A fitted model's guesses (not simulated directly)

Q: What does an ML model of a learned potential give for melt-quenched amorphous Si53As41Se6?
A: The volumetric mass density is 3.79 g/cc.

Task: estimate the ML model of a learned potential result for amorphous Mg66Ti24Al10 oxynitride with 11% N.
Answer: volumetric mass density 3.36 g/cc

Task: estimate the ML model of a learned potential result for melt-quenched amorphous Sb28Te56Se16.
Answer: volumetric mass density 5.85 g/cc

Q: What does an ML model of a learned potential give for melt-quenched amorphous (SiO2)0.582(Ga2O3)0.291(La2O3)0.128?
A: The volumetric mass density is 3.78 g/cc.

Task: estimate the ML model of a learned potential result for melt-quenched amorphous Si0.53Ti0.47O1.063N0.624.
Answer: volumetric mass density 3.38 g/cc

Task: estimate the ML model of a learned potential result for melt-quenched amorphous Ge37As9Se54.
Answer: volumetric mass density 4.43 g/cc

Task: estimate the ML model of a learned potential result for melt-quenched amorphous Ge11Sb18Se56S15.
Answer: volumetric mass density 4.35 g/cc

Task: estimate the ML model of a learned potential result for amorphous As31Sb24Se25Ga20.
Answer: volumetric mass density 5.20 g/cc

Task: estimate the ML model of a learned potential result for amorphous As32Ge5Se58Te5.
Answer: volumetric mass density 4.28 g/cc

Q: What does an ML model of a learned potential give for melt-quenched amorphous (SiO2)0.606(Al2O3)0.212(TiO2)0.182?
A: The volumetric mass density is 2.52 g/cc.

Q: What does an ML model of a learned potential give for melt-quenched amorphous Ga4Si13As28Se47S8?
A: The volumetric mass density is 3.68 g/cc.

Q: What does an ML model of a learned potential give for melt-quenched amorphous Si9Se71S20?
A: The volumetric mass density is 3.40 g/cc.

Q: What does an ML model of a learned potential give for amorphous Mg54Si46 oxynitride with 5% N?
A: The volumetric mass density is 2.70 g/cc.

Q: What does an ML model of a learned potential give for melt-quenched amorphous (SiO2)0.773(Sc2O3)0.227?
A: The volumetric mass density is 2.69 g/cc.

Task: estimate the ML model of a learned potential result for melt-quenched amorphous (Sc2O3)0.449(SiO2)0.551.
Answer: volumetric mass density 3.23 g/cc

Task: estimate the ML model of a learned potential result for melt-quenched amorphous Si0.89La0.11O1.206N0.493.
Answer: volumetric mass density 3.02 g/cc

Q: What does an ML model of a learned potential give for amorphous Sb80Mg20 oxide?
A: The volumetric mass density is 4.28 g/cc.

Task: estimate the ML model of a learned potential result for melt-quenched amorphous Ge24Se65S11.
Answer: volumetric mass density 3.67 g/cc

Q: What does an ML model of a learned potential give for melt-quenched amorphous Si0.75La0.2Al0.05O1.12N0.503?
A: The volumetric mass density is 3.52 g/cc.

Q: What does an ML model of a learned potential give for melt-quenched amorphous Ge26Sb10Te33S31?
A: The volumetric mass density is 4.43 g/cc.

Q: What does an ML model of a learned potential give for melt-quenched amorphous Si13Sb24S63?
A: The volumetric mass density is 3.02 g/cc.

Q: What does an ML model of a learned potential give for melt-quenched amorphous Ge17Si22Sb11Se50?
A: The volumetric mass density is 3.95 g/cc.

Q: What does an ML model of a learned potential give for melt-quenched amorphous (SiO2)0.398(MgO)0.318(Al2O3)0.136(TiO2)0.148?
A: The volumetric mass density is 2.74 g/cc.

Q: What does an ML model of a learned potential give for amorphous Ge23Sb23Te31Se23?
A: The volumetric mass density is 5.38 g/cc.